Machine-learning estimates for possibly hypothetical materials (not simulated directly):

## Cu2LiAsSe4 (I-42m, #121), temperature: 300 K
ML-r2SCAN results
ω at 90% κph accumulation: 67.3 cm-1

## a-Ga-S-Ge (41 at.% S and 12 at.% Ge, balance Ga)
ML-r2SCAN+rVV10 results
remark: a learned potential made the glass
average bond distance: 2.383 Å

## rhodium triantimonide (RhSb3) (Pmmm, #47)
ML-r2SCAN+rVV10 results
lateral contraction ratio ν: 0.249

## BaH4P2O6 (P-1, #2)
ML-r2SCAN + spin-orbit coupling results
r2SCAN-calculated gap including spin-orbit effects: 6.74 eV